ML estimates for possibly hypothetical materials (not calculations)

* Cs2K2Cd3O5 (P-1), (01-1) surface, from the bulk band edges: ML-HSE06 valence band maximum below the vacuum level 3.47 eV
* amorphous Bi0.42As0.15Se0.43: ML-r²SCAN+rVV10 (remark: a learned potential made the glass) Young's modulus 25.2 GPa
* Ag1 Na5 O18 P6 (P1): ML-r²SCAN+rVV10 shear modulus G 21.9 GPa
* crystalline CrTiC2 on top of amorphous HfSiO4: ML-r²SCAN (remark: a learned potential made the glass; this method failed a lab check) WF_eff 4.74 eV